Estimates, from a fitted model

# ML-estimated band gap [electron volts]; ML-estimated bulk modulus B [GPa]; ML-estimated thermal conductivity [W/(m K)]
rhombohedral CuC$_{0.952}$S$_{0.952}$N$_{0.9}$Br$_{0.1}$ (R3m): 3.8 38.5 2.1
CdFeSe2: 1.4 49.8 2.6
Ni$_{0.12}$Pd$_{0.88}$Se: 0.22 103 1.5
Rb$_2$BeSn$_3$S$_8$: 2.6 22.8 0.8
CuGa0.22Al0.78O2: 3.2 189 5.5
Bi$_{0.3}$In$_{0.7}$Br$_3$: 2.9 13.8 0.42
InAgSnS4 (I-4): 1.9 35.3 1.0
CaGa$_2$Ge$_2$Se$_2$S$_4$: 2.3 38.1 1.0
CaNaH$_3$Pd: 2.3 40.6 2.8
Rb$_{0.8}$Cs$_{0.2}$F: 9.8 27.6 1.0
Sn$_{0.6}$Sr$_{0.4}$Te: 0.76 37.5 0.8
Ba$_3$Bi$_{2.4}$Sn$_{0.6}$S$_8$: 1.3 40.0 0.53
Ba2Ni0.94Cd0.06WO6: 3.2 146 3.4
K$_2$P$_2$PdS$_6$: 2.1 16.4 1.2
Na$_2$CdSi$_2$O$_6$: 4.9 72 2.5
Be$_3$Si$_6$B$_2$O$_{18}$: 8.9 141 7.0
monoclinic Pr$_2$Se$_4$S$_{11}$ (C2/c): 1.9 23.9 1.1
Li$_2$ZnSn$_{0.67}$Si$_{0.33}$O$_4$: 4.2 91 3.7
CaZrO$_{0.69}$S$_{2.31}$: 2.5 84 2.1
Ta3Cl8 (R-3m): 1.2 25.8 2.4
Al$_{0.99}$Sr$_{0.01}$Sb$_{0.99}$Te$_{0.01}$: 1.6 56 24
In$_{0.02}$Ga$_{0.98}$N: 3.2 197 69
Sr5Hf2Al2N8: 2.6 107 2.4
P$_4$C: 1.3 23.1 13